# Surrogate-model predictions for real and hypothetical materials

Formula, Space group, Theory, Result
Al9ZnCa, P63/mmc, ML-r2SCAN, volume-normalised absorption cross-section of a small spherical particle in water over 700–1350 nm 1.74 μm²/μm³
Fe2Nb2BeN2O5, C2, ML-r2SCAN, E-modulus 159 GPa
MoGe, Pnma, ML-r2SCAN, intensity reflection coefficient at 650 nm 51.4 %
PaCl11, P-1, ML-r2SCAN+rVV10 shifted to the HSE06 gap, estimated onset–gap separation (E_onset − E_gap) 0.109 eV